A fitted model's guesses for real and hypothetical materials

* CsCo<sub>6</sub>Ge<sub>8</sub> in Pmn2<sub>1</sub>, orthorhombic: ML-DFT (r2SCAN) shear modulus of elasticity 45.6 GPa
* monolayer WSSe (S side down) contacted by molybdenum(110): ML-r²SCAN+rVV10 ideal work of separation (unrelaxed) 1.61 J/m2